Neither calculated nor measured, every value below is a machine-learned model's estimate of what the named method would find. Some random noise has been added.

If estimated r2SCAN is used for a single Zn interstitial at the boundary between Si(001) and a film of YGa6 (relaxed from COD 1523759) (remark: an idealized interface), the resulting energy of segregation (dopant at the optimal interface site minus dopant in the semiconductor) is -1.8 eV.
Within the estimated r2SCAN approximation, the bulk-to-interface segregation energy for an interface between Zr2Rh (relaxed from COD 1524522) and Ge(111) containing the Pd interstitial (remark: an idealized interface) takes the value about -2.1 eV.
The estimated HSE06 prediction for the neutral-state binding energy of the nearest-neighbour pair of Si on the Ge sublattice and an interstitial Cl atom in Ge (Fd-3m) is 0.0 eV.
The predicted segregation energy (energy change on moving the dopant from inside the semiconductor to its most stable interface site) for interstitial Sc in the interfacial region of Y (hcp)/SiGe(001) (remark: an idealized interface), using estimated r2SCAN, is -1.3 eV.
For the relaxed interfacial work of separation for Ag(001) bonded to SiO2(0001) (quartz structure) with 8.8 atoms/nm² of H in between (remark: this method failed a lab check: a work of adhesion's change between two substrates), the estimated r2SCAN+rVV10 value is 0.11 J/m².
If you need the binding energy (drop in energy from two distant neutral defects to one neutral pair) for SiGe, ordered as zinc blende (the real alloy is random) with a single B interstitial sitting right next to an extra S atom between lattice sites, estimated HSE06 gives 1.8 eV.
[estimated HSE06] The binding energy for a vacancy left by a missing N atom and a single Cl atom replacing N side by side in GaN (remark: all defects neutral) is 1.7 eV.
Going by estimated HSE06, the pair dissociation energy (energy needed to split the neutral pair into isolated neutral defects) for the Ru_i defect paired with Cd occupying one Si site at nearest-neighbour distance in SiGe (F-43m) should be 2.0 eV.
Estimated neutral-interstitial binding energy for interstitial Cl trapped by a vacancy whose nearest neighbours include two In in Si (estimated HSE06): about 3.7 eV.
In the estimated HSE06 description of the Mn_Mg substitutional defect next to Na at a site normally held by Mg in MgO, the pair binding strength (energy by which the neutral pair lies below its separate neutral constituents) is 5.01 eV.
If estimated r2SCAN is used for Cu at an interstitial site where ScIn3 (relaxed from COD 1539387) meets Si(001) (remark: an idealized interface), the resulting interface segregation energy (lowest-energy interface site minus semiconductor bulk site) is -1.6 eV.
Our estimated r2SCAN estimate of the work of separation after relaxation for an interface holding C at 13.6 atoms per nm² between Pd(111) and tugarinovite-type MoO2(-101) (remark: not checked against measurements) is about 0.3 J/m2.
For the binding energy of the 1NN complex of the Zr_Ge substitutional defect with an extra F atom between lattice sites in germanium (remark: all defects neutral), estimated HSE06 yields about 2.10 eV.
With exchange and correlation described by estimated HSE06, the pair binding energy for substitutional As on the O site and substitutional Br on the O site on neighbouring sites in wurtzite BeO (remark: all defects neutral) is about 4.92 eV.
